Estimates, from a fitted model

# ML-estimated linear thermal expansion coefficient [10⁻⁶/K]; ML-estimated shear modulus [GPa]; ML-estimated bulk modulus [GPa]; ML-estimated formation energy [eV/atom]
InSbO3.94Se0.06 is 5.2 80 192 -1.8
LaAgSn2 is 15.9 29 66 -0.60
PbP3O6 is 19.8 20 34.1 -2.1
Cd2Re2C7 is 6.5 100 169 0.28
Ca2Rh2Br4O15 is 27.9 22 39.6 -0.76
Li6BC2 is 21.0 35 48.4 -0.23
Ti3Co4O12 is 8.5 90 196 -2.2
F7MnZr is 16.4 20 17.2 -3.4
Mn0.35Pt3.65 is 9.3 77 260 -0.11
Al0.3Ga0.7Mn3 is 16.1 66 99 -0.18
MnGe0.7Fe1.3O4 is 8.0 59 158 -1.9
Ga6PbS10 is 9.2 22 41.8 -0.9
Co2CuTe4 is 12.5 29 78 -0.24
Ge3H9In is 24.3 7.8 11.3 0.14
Sr2LaTaTe6 is 15.6 19 40.4 -1.3
Rb3H(MoO4)2 is 35.5 11 24.0 -2.1
Ir(PF6)2 [P-1] is 25.3 10 15.8 -2.4
Ag4B2O6Sr is 15.9 19 71 -1.6
Fe2Co3O6 is 10.0 57 177 -1.5
KY(MoO4)2 is 14.3 26 61 -2.5
Ni2Si0.96P0.04 is 13.9 70 190 -0.48
Ga2Si2PbO8 is 4.9 34 74 -2.5
Ni3H2S2O10 is 12.4 44 75 -1.4
Al1.977Ca0.0258Sr0.0022Si0.995O5 [Pnma] is 6.4 100 173 -3.4